Surrogate-model predictions

According to ML-estimated HSE06, the Cu-on-Hf substitution directly beside an extra N atom between lattice sites in baddeleyite-type HfO2 has a binding energy with pair and constituents neutral of 4.3 eV.